Calculated results with some random noise added

## HfSiO4, F on O moving with a neighbouring V_O, q = +1, zircon-type
approximate r2SCAN results
hopping barrier for long-range diffusion (in all three dimensions): 4.13 eV

## alpha-quartz SiO2, nearest-neighbor pair of substitutional Mg on the Si sublattice and a Ga_Si substitution
approximate HSE06 results
ε(0/-1) referenced to the valence band edge: 2.9 eV

## zircon, ZrSiO4, F at a site normally held by O and the F-on-O substitution side by side
approximate HSE06 results
remark: the host may rearrange around F_O–F_O(-1); the host may rearrange around F_O(-1)
complex binding energy, F_O(-1) + F_O(0) → F_O–F_O(-1): 0.84 eV

## LiTaO3, diffusing Mn interstitials in charge state +3, rhombohedral, unpaired electrons: 4
approximate r2SCAN results
long-range migration barrier (within the (0 0 1) plane): 1.67 eV

## BAs, interstitial F with charge +1, zinc-blende
approximate r2SCAN results
remark: At the lowest form or the saddle a carrier is only weakly bound, and spreads over much of the supercell; The program warned of excitonic_instability at the lowest form or on the highest hop, so an electronic state may not be the lowest
migration energy (in all three dimensions): 1.67 eV

## bixbyite Y2O3, substitutional Ca on the Y sublattice paired with substitutional Ge on the Y sublattice
approximate HSE06 results
remark: the host may rearrange around Ca_Y(+1)
binding energy at E_F = the host's own trapped hole's level: 0.66 eV

## germanium, In on Ge's site next to interstitial F
approximate HSE06 results
binding energy (Fermi level at mid-gap): -0.26 eV

## HfO2 (Pca21), F-on-O substitution immediately neighbouring Sc occupying one Hf site
approximate HSE06 results
ε(+1/0) − E_V: 0.04 eV

## wurtzite AlN, Ca_Al-H_i pair
approximate HSE06 results
transition level above valence band (+1/0): -0.08 eV

## silicon, 0 state of interstitial Ar
approximate r2SCAN results
rate-limiting migration barrier (in all three dimensions): 1.37 eV

## bixbyite Sc2O3, V_Sc vacancy beside a Si_Sc substitution
approximate HSE06 results
remark: the host may rearrange around Si_Sc–v_Sc(+2); the host may rearrange around Si_Sc–v_Sc(+1)
+2/+1 charge-state transition energy above the VBM: 1.45 eV

## wurtzite GaN (P63mc), nearest-neighbor pair of substitutional magnesium on the gallium sublattice and substitutional iron on the gallium sublattice
approximate HSE06 results
complex binding energy, Fe_Ga(0) + Mg_Ga(0) → Fe_Ga–Mg_Ga(0): 0.16 eV